Read every value below as a machine-learned estimate of what the stated method would give, not as a calculation or measurement. Some random noise has been added.

For the dopant segregation energy (positive if the dopant prefers the semiconductor interior to every interface site) for one Pt atom in an interstitial position at the interface of RhGa (relaxed from COD 1540930) on Si(001) (remark: an idealized interface), the estimated r2SCAN value is -2.4 eV.
For Li on the Ge sublattice and a single Al atom replacing Ge on neighbouring sites in SiGe (F-43m), we find the estimated HSE06 complex binding energy (sum of the two neutral formation energies minus that of the neutral pair) to be 0.7 eV.
Result for B on a host lattice site at the Si(001) face beneath a layer of Ta2C (remark: an idealized interface), estimated r2SCAN level, interface segregation energy (referenced to the dopant inside the semiconductor, negative if the best interface site attracts it): about -0.89 eV.
Within the estimated r2SCAN+rVV10 approximation, the relaxed film-substrate work of separation for an overlayer of Nb(110) on Al2O3(11-20) (corundum structure) with a sheet density of 5.6e14 Cl atoms per cm² at the buried interface (remark: this method failed a lab check: a work of adhesion's change between two substrates) takes the value 0.36 J/m².
Checked the estimated HSE06 neutral-state binding energy for substitutional La on the Ge site in the first coordination shell of the Mg-on-Ge substitution in germanium and got 2.3 eV.
What does estimated HSE06 give for the binding energy (energy released when two neutral defects form a neutral pair) of the first-neighbour pair formed by O at a site normally held by N and interstitial S in GaN (P63mc)? 2.34 eV.
